Machine-learning estimates, not calculations

crystal & method & remark & work of interfacial separation [J/m²] \\
\hline
Fm-3m Al(100) on R-3m Bi2GeTe4(0001) & ML-predicted r2SCAN+rVV10 & this method failed a lab check: work of separation & 0.5 \\
CaMg₂As₂(101̄1) covered by IrO₂(101) & ML-predicted r2SCAN+rVV10 & this method failed a lab check: work of separation & 1.6 \\
Ge(111) covered by CoPt(101) & ML-predicted r2SCAN+rVV10 & this method failed a lab check: work of separation & 2.5 \\
NdAlO₃(101̄4) covered by Lu₂WO₆(101) & ML-predicted r2SCAN+rVV10 & - & 2.4 \\
Fddd TiSi2(010) on P-3m1 PdTe2(0001) & ML-predicted r2SCAN+rVV10 & - & 1.3 \\
NaCl(100) covered by Co₂B(101) & ML-predicted r2SCAN+rVV10 & this method failed a lab check: work of separation & 0.8 \\
CuInS₂(103) covered by PtCoO₂(0001) & ML-predicted r2SCAN+rVV10 & this method failed a lab check: work of separation & 3.4 \\
CoAl(100) covered by La₂BiO₂(101) & ML-predicted r2SCAN+rVV10 & - & 2.7 \\